# Predictions of a model fitted to DFT

Calculations on the (110) surface plane of As$_3$Co$_2$Mn$_3$Rh (Amm2, orthorhombic) with ML-r2SCAN meta-GGA yield a vacuum work function of 4.24 eV.

With ML-r2SCAN meta-GGA, we obtain for the (001) surface plane of Ba$_8$LaP$_2$Rh$_3$Sr$_4$ (P-1, triclinic) a vacuum work function of 2.29 eV.

Calculations on the a-In$_2$O$_3$/GaN interface with ML-r2SCAN with hybrid band edges (remark: a learned potential made the glass; this method failed a lab check) yield a conduction-band offset ΔE$_c$ (In$_2$O$_3$ relative to GaN) of -1.71 eV.

With ML-r2SCAN+rVV10, we obtain for C$_{12}$H$_{13}$PtNO$_3$ (P-1, triclinic) an estimated E$_g$ of 2.48 eV.

Calculations on C$_5$H$_6$N$_2$O$_5$ (P-1, triclinic) with ML-r2SCAN+U yield an average electron effective mass of 6.0 m_0.

With ML-r2SCAN+U, we obtain for CrF$_6$Li$_2$Na (R3, rhombohedral) (T/K = 300) an isotope-pure lattice thermal conductivity (LTC) of 2.98 W/m-K.

With ML-r2SCAN+rVV10, we obtain for amorphous germanium-tellurium-selenium (8 at.% Ge, 36 at.% Te and 56 at.% Se) (remark: a learned potential made the glass) a density of 4.88 g cm⁻³.

With ML-r2SCAN meta-GGA, we obtain for the Tl$_3$In/a-HfSiO$_4$ interface (remark: a learned potential made the glass; this method failed a lab check) an effective work function of 4.02 eV.